Surrogate-model predictions

[estimated HSE06 hybrid DFT] 3C-silicon carbide, W hopping between interstitial positions, charge state +2: migration barrier = 2.12 eV
[ML-predicted r2SCAN meta-GGA] zincblende zinc telluride, Bi hopping between interstitial positions, charge state +3: migration barrier = 1.25 eV
[ML-estimated HSE06 hybrid DFT] zincblende gallium(III) arsenide, Fe hopping between interstitial positions, charge state +2: migration barrier = 0.63 eV
[ML-estimated r2SCAN meta-GGA] orthorhombic yttrium trifluoride, Ga hopping between interstitial positions, charge state +3: migration barrier = 1.63 eV
[ML-predicted r2SCAN meta-GGA] tetragonal zirconium dioxide, As hopping between interstitial positions, charge state +5: migration barrier = 2.57 eV
[estimated r2SCAN meta-GGA] orthorhombic nickel monosilicide, H–vacancy pair moving on the Ni sublattice: migration barrier = 1.63 eV
[ML-estimated r2SCAN meta-GGA] rutile germania, Br hopping between interstitial positions, charge state +1: migration barrier = 0.66 eV
[surrogate r2SCAN meta-GGA] β-silicon nitride, Lu hopping between interstitial positions, charge state +3: migration barrier = 0.56 eV
[estimated r2SCAN meta-GGA] bulk 2H-tungsten disulphide, Si hopping between interstitial positions, charge state 0: migration barrier = 0.89 eV
[ML-estimated r2SCAN meta-GGA] rhombohedral LAO, Hf hopping between interstitial positions, charge state +4: migration barrier = 2.99 eV
[ML-r2SCAN meta-GGA] bixbyite yttria, N hopping between interstitial positions, charge state -1: migration barrier = 1.44 eV
[ML-predicted HSE06 hybrid DFT] bixbyite indium(III) oxide, As hopping between interstitial positions, charge state -1: migration barrier = 1.33 eV